Machine-learning estimates, not calculations

With ML-predicted r2SCAN+rVV10, we obtain for hexagonal Sm (0001) deposited on rhombohedral CdCN₂ (112̄0) (remark: this method failed a lab check: work of separation) a work of separation of 2.16 J/m2.
Calculations on hexagonal BeO (112̄0) deposited on tetragonal AgGaS₂ (101) with ML-predicted r2SCAN+rVV10 yield a work of separation of 0.37 J/m2.
With ML-predicted r2SCAN+rVV10, we obtain for orthorhombic ScGe (111) deposited on tetragonal NbRu (110) a work of separation of 3.64 J/m2.
With ML-predicted r2SCAN+rVV10, we obtain for cubic Au (110) deposited on hexagonal Pt₂Ge (101̄1) a work of separation of 2.46 J/m2.
Calculations on orthorhombic Ir₂Si (001) deposited on orthorhombic Cr₃C (011) with ML-predicted r2SCAN+rVV10 yield a work of separation of 5.03 J/m2.
Calculations on trigonal BiPO₄ (101̄0) deposited on orthorhombic Rb₂S₅ (001) with ML-predicted r2SCAN+rVV10 yield a work of separation of 0.51 J/m2.
Calculations on tetragonal MoB (001) deposited on orthorhombic Cu₃Sn (021) with ML-predicted r2SCAN+rVV10 yield a work of separation of 2.76 J/m2.
With ML-predicted r2SCAN+rVV10, we obtain for cubic NiO (100) deposited on rhombohedral Th₃N₄ (0001) a work of separation of 0.97 J/m2.